{"formula": "ordered ZnTe₀.₅Se₀.₅", "sg": "I-42d", "case": "Li substituting for Zn", "xc": "ML-r2SCAN+rVV10 with HSE06 band edges", "remark": "further charges may be stable", "charge-state transition level (0/-) under the CBM [eV]": 2.2}